These calculated values have been blurred a little, so none is exact

Formula; Space group; System; Method; Remark; Result
Al2O3; C2/m; migration of the hydrogen interstitial, θ-phase, charge state +1; approximate hybrid DFT (HSE06); -; migration energy along [0 1 0] 1.02 eV
ZrSiO4; I4_1/amd; V_O-mediated N_O diffusion, zircon-type, charge state -1; approximate DFT (r2SCAN); At the highest saddle the closed shell isn't the lowest electronic state; three-dimensional migration energy 3.89 eV
La2O3; P-3m1; Ge migration by the interstitial mechanism, hexagonal, charge 0; approximate hybrid DFT (HSE06); The lowest form's or the saddle's largest moves, in the smaller cell and then in HSE06, add up to over 0.8 Å, so HSE06's value is less sure; migration barrier in the (0 0 1) plane 0.72 eV
HfO2; P21/c; P migration by the interstitial mechanism, monoclinic, charge +5; approximate hybrid DFT (HSE06); -; migration barrier in the (1 0 0) plane 2.03 eV
InP; F-43m; Al migration by the interstitial mechanism, zinc-blende, charge +3; approximate DFT (r2SCAN); -; three-dimensional migration energy 1.93 eV
TaC; Fm-3m; V_Ta-mediated Mg_Ta diffusion, rock-salt; approximate DFT (r2SCAN); The lowest form has the vacancy as far from the guest as the definition allows, so they may repel, and be kept together only by the definition; three-dimensional migration energy 5.42 eV
Ge; Fd-3m; migration of the tin interstitial, diamond-cubic, charge state 0; approximate hybrid DFT (HSE06); The lowest form's or the saddle's largest moves, in the smaller cell and then in HSE06, add up to over 0.8 Å, so HSE06's value is less sure; three-dimensional migration energy 0.92 eV
MgO; Fm-3m; V_O-mediated S_O diffusion, rock-salt, charge state 0; approximate DFT (r2SCAN); -; three-dimensional migration energy 5.24 eV
ZnO; P6_3mc; migration of the antimony interstitial, wurtzite, charge state +3; approximate hybrid DFT (HSE06); In r2SCAN a form with the displaced host atom further from the guest, or the host further rearranged, lies up to 0.3 eV below the lowest compact form; migration barrier in the (0 0 1) plane 0.96 eV
SiC; P63mc; Ru migration by the interstitial mechanism, 4H, charge 0; approximate DFT (r2SCAN); -; migration barrier in the (0 0 1) plane 1.63 eV
BN; F-43m; V_B-mediated Sn_B diffusion, zinc-blende, charge state -2; approximate DFT (r2SCAN); -; three-dimensional migration energy 4.54 eV
YF3; Pnma; migration of the chromium interstitial, orthorhombic, charge state 0, unpaired electrons: 4; approximate DFT (r2SCAN); -; migration energy along [0 1 0] 0.8 eV
Ir; Fm-3m; V_Ir-mediated Co_Ir diffusion, fcc; approximate DFT (r2SCAN); -; three-dimensional migration energy 1.77 eV
AlAs; F-43m; V_As-mediated N_As diffusion, zinc-blende, charge state +1; approximate DFT (r2SCAN); -; three-dimensional migration energy 3.62 eV
WS2; P6_3/mmc; migration of the hydrogen interstitial, bulk 2H, charge state -1; approximate hybrid DFT (HSE06); r2SCAN's barrier changed by -0.10 eV from the smaller supercell to the larger, so it may not be converged in the cell's size; migration barrier in the (0 0 1) plane 0.79 eV
SrTiO3; I4/mcm; migration of the magnesium interstitial, tetragonal, charge state +2; approximate DFT (r2SCAN); -; three-dimensional migration energy 0.87 eV
TiC; Fm-3m; B migration by the interstitial mechanism, rock-salt; approximate DFT (r2SCAN); -; three-dimensional migration energy 1.07 eV
GeO2; P3121; He migration by the interstitial mechanism, α-quartz, charge 0; approximate DFT (r2SCAN); -; migration energy along [0 0 1] 0.33 eV
AlN; P6_3mc; migration of the hydrogen interstitial, wurtzite, charge state -1; approximate DFT (r2SCAN); -; migration energy along [0 0 1] 1.83 eV
BAs; F-43m; migration of the zinc interstitial, zinc-blende, charge state +2; approximate hybrid DFT (HSE06); -; three-dimensional migration energy 1.52 eV
MoS2; P6_3/mmc; migration of the tungsten interstitial, bulk 2H, charge state 0, unpaired electrons: 2; approximate DFT (r2SCAN); "r2SCAN's barrier changed by +0.12 eV from the smaller supercell to the larger, so it may not be converged in the cell's size; In r2SCAN a form with the displaced host atom further from the guest, or the host further rearranged, lies up to 0.1 eV below the lowest compact form"; migration barrier in the (0 0 1) plane 1.04 eV
Pt; Fm-3m; W migration by the vacancy mechanism, fcc, on Pt's site, paired with a vacancy of Pt; approximate DFT (r2SCAN); -; three-dimensional migration energy 2.99 eV
Y2O3; Ia-3; migration of the carbon interstitial, bixbyite, charge state -2; approximate DFT (r2SCAN); -; migration energy along [0 1 0] 1.67 eV
W; Im-3m; V_W-mediated Al_W diffusion, bcc; approximate DFT (r2SCAN); -; three-dimensional migration energy 1.68 eV
GaP; F-43m; migration of the vanadium interstitial, zinc-blende, charge state 0, unpaired electrons: 5; approximate DFT (r2SCAN); -; three-dimensional migration energy 0.81 eV
In2O3; Ia-3; migration of the aluminum interstitial, bixbyite, charge state +3; approximate hybrid DFT (HSE06); -; three-dimensional migration energy 2.1 eV
CdTe; F-43m; In migration by the vacancy mechanism, zinc-blende, on Cd's site, paired with a vacancy of Cd, charge -1; approximate DFT (r2SCAN); -; three-dimensional migration energy 1.38 eV
GaN; P6_3mc; V_Ga-mediated Sc_Ga diffusion, wurtzite, charge state -3; approximate DFT (r2SCAN); -; migration barrier in the (0 0 1) plane 2.19 eV
Si; Fd-3m; migration of the boron interstitial, diamond-cubic, charge state +1; approximate DFT (r2SCAN); -; three-dimensional migration energy 0.46 eV
ZnS; F-43m; migration of the nickel interstitial, zinc-blende, charge state +1, unpaired electrons: 1; approximate DFT (r2SCAN); The lowest form's or the saddle's largest moves, in the smaller cell and then in HSE06, add up to over 0.8 Å, so HSE06's value is less sure; three-dimensional migration energy 0.06 eV